Rough figures, taken from calculations and perturbed at random.

With exchange and correlation described by approximate HSE06+SOC, the E_c(second layer) - E_c(first layer) for GaAs0.9375P0.0625/In0.75Ga0.25P on GaAs(001) is 0.12 eV.
Method: approximate HSE06+SOC; property: E_c(second layer) - E_c(first layer); structure: GaAs0.9375P0.0625/Ge on GaAs(110) (remark: this method failed a lab check: barrier for electrons); value: 0.17 eV.
In the case of the Al₀.₂₅Ga₀.₇₅As₀.₃₁₂₅Sb₀.₆₈₇₅/GaSb interface grown on GaSb(001), the E_c(second layer) - E_c(first layer) from approximate HSE06+SOC is 0.29 eV.
Estimated E_c(second layer) - E_c(first layer) for the Al₀.₅Ga₀.₅As₀.₈₁₂₅Sb₀.₁₈₇₅/GaAs interface grown on GaAs(001) (approximate HSE06+SOC): -0.25 eV.
The E_c(second layer) - E_c(first layer) obtained with approximate HSE06+SOC for Hg0.1875Cd0.8125S/Cd0.4375Mg0.5625S0.375Se0.625 on InP(001) is 0.83 eV.
Density functional theory with approximate HSE06+SOC puts the E_c(second layer) - E_c(first layer) for the Ga₀.₉₃₇₅Al₀.₀₆₂₅N/Al₀.₉₃₇₅In₀.₀₆₂₅N interface grown on GaN(0001) at about 1.0 eV.
The approximate dielectric-dependent hybrid+SOC functional places the E_c(second layer) - E_c(first layer) for β-Al0.25In0.25Ga1.5O3/β-Ga2O3 on β-Al0.5Ga1.5O3(−201) at -0.3 eV.
[approximate dielectric-dependent hybrid+SOC] The E_c(second layer) - E_c(first layer) for KNb0.25Sb0.75O3/YInO3 on YInO3(001) (remark: this method failed a lab check: barrier for electrons) is 2.1 eV.
The approximate HSE06+SOC value of the E_c(second layer) - E_c(first layer) for the InP/Ga₀.₇₅In₀.₂₅As interface grown on InP(110) is about -0.8 eV.
For the E_c(second layer) - E_c(first layer) for the CdSe₀.₆₂₅S₀.₃₇₅/Ga₀.₃₇₅Al₀.₆₂₅Sb interface grown on In₀.₈₁₂₅Ga₀.₁₈₇₅As(110) (remark: this method failed a lab check: barrier for electrons), the approximate HSE06+SOC value is 1.08 eV.
The table lists the approximate HSE06+SOC E_c(second layer) - E_c(first layer) for the GaSb₀.₈₁₂₅As₀.₁₈₇₅/GaSb interface grown on GaSb(110) as about 0.39 eV.
For the E_c(second layer) - E_c(first layer) of the GaAs/Ga₀.₈₁₂₅In₀.₁₈₇₅P interface grown on GaAs(001), approximate HSE06+SOC yields about 0.4 eV.
For the GaN/AlN interface grown on AlN(0001), the approximate HSE06+SOC E_c(second layer) - E_c(first layer) is 1.06 eV.
In the case of the GaSb/In₀.₂₅Al₀.₃₇₅Ga₀.₃₇₅Sb interface grown on GaSb(001), the E_c(second layer) - E_c(first layer) from approximate HSE06+SOC is 0.43 eV.
At the approximate dielectric-dependent hybrid+SOC level, the E_c(second layer) - E_c(first layer) for SrSnO3/KNbO3 on BaTiO3(001) (remark: this method failed a lab check: barrier for electrons) is -0.83 eV.
